ML-r2SCAN+rVV10 predicts that the Ga(010)–BeAl₂O₄(100) interface (remark: this method failed a lab check) has a work of separation of 1.37 J/m2.
ML-r2SCAN+rVV10 predicts that the TiAl(101)–SnO(001) interface (remark: this method failed a lab check) has a work of separation of 1.09 J/m2.